Zn4La6O12Se (I-43m, No. 217), temp. 300 K by ML-r2SCAN meta-GGA -> C_V 2.17 MJ/(m³ K)
HgBeTe2 (P42/m), at 300 K by ML-r2SCAN+rVV10 -> C_V 1.23 MJ/(m³ K)
BaCaSi (barium calcium silicide) (Pnma, No. 62), temp. 300 K by ML-r2SCAN meta-GGA -> C_V 1.19 MJ/(m³ K)
Ba2SrZnSbAsO (P1, No. 1), temp. 300 K by ML-r2SCAN+rVV10 -> C_V 1.40 MJ/(m³ K)
Na2Fe3Pb2BrO8 (P-1, No. 2), temp. 300 K by ML-r2SCAN meta-GGA -> C_V 2.38 MJ/(m³ K)
CdH10Ir2C11O10 (C2/c, No. 15), temp. 300 K by ML-r2SCAN meta-GGA -> C_V 1.79 MJ/(m³ K)
Cs4Rb2Sn3S3O6 (P-43m, No. 215), temp. 300 K by ML-r2SCAN meta-GGA -> C_V 1.32 MJ/(m³ K)
SrAg2GeS4 (Ama2, No. 40), temp. 300 K by ML-r2SCAN meta-GGA -> C_V 1.63 MJ/(m³ K)
Rb3K(BF4)4 (P-4m2, No. 115), temp. 300 K by ML-r2SCAN meta-GGA -> C_V 1.97 MJ/(m³ K)
NaGeON (Pca21), at 300 K by ML-r2SCAN meta-GGA -> C_V 2.42 MJ/(m³ K)
HfSi6Te8 (R-3, No. 148), temp. 300 K by ML-r2SCAN+rVV10 -> C_V 1.31 MJ/(m³ K)
Ho2Zn(CrO4)2(TeO3)2 (P-1, No. 2), temp. 300 K by ML-r2SCAN meta-GGA -> C_V 2.36 MJ/(m³ K)
CaAcO(AsO4) (P-1, No. 2), temp. 300 K by ML-r2SCAN meta-GGA -> C_V 2.07 MJ/(m³ K)
Ag2Ta4O11 (silver tantalum oxide) (Cc, No. 9), temp. 300 K by ML-r2SCAN meta-GGA -> C_V 2.65 MJ/(m³ K)
Cu6GeMoS8 (P6_3mc, No. 186), temp. 300 K by ML-r2SCAN meta-GGA -> C_V 1.99 MJ/(m³ K)
BaSnS3 (barium tin sulfide) (C2/c, No. 15), temp. 300 K by ML-r2SCAN+rVV10 -> C_V 1.43 MJ/(m³ K)
Rb2NaAlO3 (rubidium sodium aluminum oxide) (Cmme, No. 67), temp. 300 K by ML-r2SCAN meta-GGA -> C_V 2.10 MJ/(m³ K)
SrBiF7 (strontium bismuth fluoride) (P2_1/m, No. 11), temp. 300 K by ML-r2SCAN meta-GGA -> C_V 2.60 MJ/(m³ K)
BaTh3O4F6 (Fm-3m, No. 225), temp. 300 K by ML-r2SCAN meta-GGA -> C_V 2.42 MJ/(m³ K)
BaSrYGeN (P2_1/m, No. 11), temp. 300 K by ML-r2SCAN+rVV10 -> C_V 1.41 MJ/(m³ K)
LaLu3V4O16 (C222), at 300 K by ML-r2SCAN meta-GGA -> C_V 2.31 MJ/(m³ K)
PbS2 (lead sulfide) (Pa-3, No. 205), temp. 300 K by ML-r2SCAN meta-GGA -> C_V 1.45 MJ/(m³ K)
PbCr(AsO4)2 (C2/m, No. 12), temp. 300 K by ML-r2SCAN+U -> C_V 2.28 MJ/(m³ K)
Ba3Gd2GeTeS4O4 (P-3, No. 147), temp. 300 K by ML-r2SCAN meta-GGA -> C_V 1.65 MJ/(m³ K)